Estimates from a network trained on simulations for real and hypothetical materials

formula	symmetry	functional	min. plasma freq. [eV]
In<sub>2</sub>Co<sub>8</sub>Mg	C2/m, no. 12	ML-r2SCAN meta-GGA	4.6
Au<sub>7</sub>Pd<sub>5</sub>Ca	Imm2, no. 44	ML-r2SCAN meta-GGA	4.2